Estimated by a model fitted to DFT

quartz (SiO2) (#154), Si-site B adjacent to Si-site Re (B_{Si}–Re_{Si}); ML-hybrid DFT (HSE06); binding energy of the complex for neutral pair from neutral constituents (positive if bound): 3.84 eV
GaP, P-site F adjacent to a N interstitial defect (F_{P}–N_{i}); ML-predicted hybrid DFT (HSE06); binding energy of the complex for (F_{P}–N_{i})⁰ formed from F_{P}⁺ + N_{i}⁻ (positive if bound): 2.12 eV
c-BAs, B-site Be adjacent to a Cl interstitial defect (Be_{B}–Cl_{i}); ML-estimated hybrid DFT (HSE06) (remark: shallow levels aren't counted); (0/−) thermodynamic transition level above the valence band edge: 1.51 eV
ZnTe, interstitial In (In_{i}) diffusion, charge state +1; ML-predicted DFT (r2SCAN); migration barrier: 1.02 eV
cassiterite (SnO2), Sn-site Fe adjacent to Sn-site Mg (Fe_{Sn}–Mg_{Sn}); ML-predicted hybrid DFT (HSE06); binding energy of the complex for p-type limit, EF = Ev (positive if bound): 0.37 eV
GaN, N-site F adjacent to a Ga interstitial (F_{N}–Ga_{i}); ML-predicted hybrid DFT (HSE06); binding energy of the complex for n-type limit, EF = Ec (positive if bound): 2.03 eV
o-HfO2 (#29), O-site P adjacent to a F interstitial defect (P_{O}–F_{i}); surrogate hybrid DFT (HSE06); binding energy of the complex for n-type limit, EF = Ec (positive if bound): 0.28 eV
beta-SiC, C-on-Si antisite defect adjacent to a Fe interstitial defect (C_{Si}–Fe_{i}); ML-predicted hybrid DFT (HSE06); binding energy of the complex for neutral pair from neutral constituents (positive if bound): 1.17 eV
ZnO, interstitial He (He_{i}) diffusion, charge state +2; surrogate hybrid DFT (HSE06); migration barrier: 1.17 eV
GaSb, Ga-site Zn adjacent to Ga-site Zr (Zn_{Ga}–Zr_{Ga}); ML-hybrid DFT (HSE06); binding energy of the complex for (Zn_{Ga}–Zr_{Ga})⁰ formed from Zn_{Ga}⁻ + Zr_{Ga}⁺ (positive if bound): 0.24 eV
rhombohedral Al2O3 (#167), interstitial W (W_{i}) diffusion, corundum, charge state 0; surrogate hybrid DFT (HSE06); migration barrier: 2.56 eV
cubic Sc2O3, Sc-site Ca adjacent to O-site F (Ca_{Sc}–F_{O}); ML-hybrid DFT (HSE06); binding energy of the complex for (Ca_{Sc}–F_{O})⁻ formed from Ca_{Sc}⁻ + F_{O}⁰ (positive if bound): 0.25 eV